Estimates, from a fitted model

For each compound: ML-estimated heat of formation [eV/atom]; ML-estimated Young's modulus [GPa]
ZnH<sub>4</sub>(ClS)<sub>2</sub> = -0.63, 17
ScBi2S2F5 = -2.4, 63
Bi<sub>1.92</sub>Si<sub>0.08</sub>As = 0.00, 49
PrH<sub>3</sub> = -0.60, 110
Li3TmS3 = -1.8, 80
ScH<sub>3</sub>NF<sub>3</sub> = -2.2, 50
Y2CaO4 = -3.7, 170
CaCu<sub>3</sub> = -0.10, 79
BaTeSe<sub>3</sub> = -1.0, 37
Fe0.94Co0.06N0.91 = -0.19, 180
BaSi3 = -0.35, 73
CsPS = -0.9, 20
Ru<sub>0.97</sub>Pt<sub>0.03</sub>S<sub>1.97</sub> = -0.69, 310
Lu<sub>2</sub>BeS<sub>4</sub> = -1.9, 90
EuRhF6 = -2.9, 52
MnI = -0.51, 29